These calculated values have been blurred a little, so none is exact

crystal  symmetry  system  method  result
monoclinic ZrO2  P21/c  Ta_Zr substitution beside N replacing an O atom  approximate HSE06  +3/0 thermodynamic level below the CBM 3.86 eV
diamond cubic Si  -  Te on the Si sublattice as a nearest neighbour of the Au-on-Si substitution  approximate HSE06  ε(+1/0) measured down from the conduction band edge 0.35 eV